Estimated by a model fitted to DFT

Q: What does ML-estimated HSE06 give for the C_Si substitutional defect with Re at a site normally held by Si as its nearest neighbour in low quartz (SiO2)?
A: The association energy for C_Si(0) + Re_Si(+1) → C_Si–Re_Si(+1) is 0.74 eV.

Q: What does ML-estimated HSE06 give for the Zr_W-Co_i complex in bulk 2H-WSe2 (remark: shallow levels aren't counted)?
A: The charge transition level (0/-1) below the conduction band minimum is 1.27 eV.

Q: What does ML-predicted r2SCAN give for Pt interstitial with charge +1 in ZnS (F-43m) (zinc-blende)?
A: The migration barrier is 0.44 eV.

Q: What does surrogate HSE06 give for the Cl_O-V_O complex in bixbyite In2O3?
A: The energy gain upon Cl_O(+1) + v_O(+2) → Cl_O–v_O(+3) is -0.49 eV.

Task: estimate the ML-predicted HSE06 result for substitutional Sc on the C site adjacent to interstitial Fe in diamond (remark: shallow levels aren't counted).
Answer: energy of the +1/0 transition above the valence band top 2.32 eV

Task: estimate the surrogate HSE06 result for a Si_In substitution paired with an O interstitial in cubic InP (F-43m).
Answer: energy lowering upon pairing, Si_In(+1) + O_i(0) → Si_In–O_i(+1) 0.45 eV

Q: What does estimated r2SCAN give for Fe_i in the +2 charge state in wurtzite BeO?
A: The rate-limiting migration barrier is 1.35 eV.

Q: What does surrogate HSE06 give for Mn in place of one Al atom beside substitutional Li on the Al sublattice in wurtzite AlN (remark: shallow levels aren't counted)?
A: The -2/-3 level, VBM-referenced is 3.7 eV.

Task: estimate the estimated HSE06 result for the B interstitial carrying total charge +3 in In0.5Ga0.5As, with In and Ga in alternate (001) planes (the real alloy is mostly random).
Answer: migration barrier 1.28 eV

Q: What does ML-HSE06 give for the Zn-on-Sr substitution paired with In occupying one Sr site at nearest-neighbour distance in tetragonal SrTiO3?
A: The pair binding energy at total charge +2 is 0.07 eV.

Q: What does ML-HSE06 give for Se occupying one O site immediately neighbouring an empty O lattice site in anatase TiO2 (remark: shallow levels aren't counted)?
A: The charge transition level (+6/+4) below the conduction band minimum is 2.24 eV.

Q: What does ML-estimated HSE06 give for a complex of a vanadium interstitial defect and a substitutional Bi atom in diamond cubic Si (Fd-3m)?
A: The binding energy for (Bi_Si–vanadium_i)⁺² from Bi_Si⁺¹ + vanadium_i⁺¹ (positive means attraction) is -0.15 eV.